According to ML-r2SCAN, Ca4 Gd1 In1 O12 Ta2 [C2/c] (remark: without LO-TO splitting) has a highest phonon wavenumber at q = 0 (without LO–TO splitting) of 811 cm⁻¹.
According to ML-r2SCAN+rVV10, HgSb2F12 [C2] (remark: without LO-TO splitting) has a highest phonon wavenumber at q = 0 (without LO–TO splitting) of 687 cm⁻¹.
According to ML-r2SCAN+rVV10, Sr3CuSe4 [Pmm2] (remark: without LO-TO splitting) has a highest phonon wavenumber at q = 0 (without LO–TO splitting) of 207 cm⁻¹.
According to ML-r2SCAN, Cs2 Ge1 S3 [P21/c] (remark: without LO-TO splitting) has a highest phonon wavenumber at q = 0 (without LO–TO splitting) of 435 cm⁻¹.
According to ML-r2SCAN, Dy2 Mo1 O6 [P2/c] (remark: without LO-TO splitting) has a highest phonon wavenumber at q = 0 (without LO–TO splitting) of 846 cm⁻¹.
At the ML-r2SCAN level, SrCaLa4Pb2O12 [I-4m2] (remark: without LO-TO splitting) shows a highest phonon wavenumber at q = 0 (without LO–TO splitting) of 575 cm⁻¹.
At the ML-r2SCAN+U level, F6 Mg1 V1 [P-1] (remark: without LO-TO splitting) shows a highest phonon wavenumber at q = 0 (without LO–TO splitting) of 665 cm⁻¹.
At the ML-r2SCAN level, In5O4 [C2/m] (remark: without LO-TO splitting) shows a highest phonon wavenumber at q = 0 (without LO–TO splitting) of 498 cm⁻¹.
According to ML-r2SCAN+U, Cr1 Li1 O4 P1 [Ibca] (remark: without LO-TO splitting) has a highest phonon wavenumber at q = 0 (without LO–TO splitting) of 1098 cm⁻¹.
According to ML-r2SCAN+rVV10, AgCoSe2 [P6/mmm] (remark: without LO-TO splitting) has a highest phonon wavenumber at q = 0 (without LO–TO splitting) of 315 cm⁻¹.
According to ML-r2SCAN+U, F5 Ga1 Tl1 [C2/m] (remark: without LO-TO splitting) has a highest phonon wavenumber at q = 0 (without LO–TO splitting) of 598 cm⁻¹.
According to ML-PBEsol+U, Fe1 O6 Re1 Sr2 [Pbam] (remark: without LO-TO splitting) has a highest phonon wavenumber at q = 0 (without LO–TO splitting) of 802 cm⁻¹.
According to ML-r2SCAN, Li4 O9 Re2 [P-3c1] (remark: without LO-TO splitting) has a highest phonon wavenumber at q = 0 (without LO–TO splitting) of 905 cm⁻¹.
According to ML-r2SCAN+rVV10, N2 O2 W1 Zr1 [P21] (remark: without LO-TO splitting) has a highest phonon wavenumber at q = 0 (without LO–TO splitting) of 905 cm⁻¹.
At the ML-r2SCAN level, As4 O12 Rb1 Sm1 [C2/c] (remark: without LO-TO splitting) shows a highest phonon wavenumber at q = 0 (without LO–TO splitting) of 985 cm⁻¹.
According to ML-r2SCAN, As1 Ra1 Rb1 [P3121] (remark: without LO-TO splitting) has a highest phonon wavenumber at q = 0 (without LO–TO splitting) of 124 cm⁻¹.
According to ML-PBEsol+U, Nd5OsO6 [P21/m] (remark: without LO-TO splitting) has a highest phonon wavenumber at q = 0 (without LO–TO splitting) of 535 cm⁻¹.
According to ML-r2SCAN, Ca2Pr2Si5CO17 [P-1] (remark: without LO-TO splitting) has a highest phonon wavenumber at q = 0 (without LO–TO splitting) of 1394 cm⁻¹.
At the ML-r2SCAN level, Al2 Ba3 Ga4 O12 [P-1] (remark: without LO-TO splitting) shows a highest phonon wavenumber at q = 0 (without LO–TO splitting) of 849 cm⁻¹.
At the ML-r2SCAN level, Ga9 Pt2 Y3 [Immm] (remark: without LO-TO splitting) shows a highest phonon wavenumber at q = 0 (without LO–TO splitting) of 245 cm⁻¹.
At the ML-r2SCAN level, Ca2 Cr1 N4 Zn1 [Pmn21] (remark: without LO-TO splitting) shows a highest phonon wavenumber at q = 0 (without LO–TO splitting) of 863 cm⁻¹.
At the ML-r2SCAN+rVV10 level, PbGe3Te4 [R3m] (remark: without LO-TO splitting) shows a highest phonon wavenumber at q = 0 (without LO–TO splitting) of 161 cm⁻¹.
According to ML-PBEsol+U, Al1 Ba3 Ge1 O12 Sr3 [P21] (remark: without LO-TO splitting) has a highest phonon wavenumber at q = 0 (without LO–TO splitting) of 889 cm⁻¹.
According to ML-r2SCAN, Al2 Ga1 O18 Y9 [P-1] (remark: without LO-TO splitting) has a highest phonon wavenumber at q = 0 (without LO–TO splitting) of 780 cm⁻¹.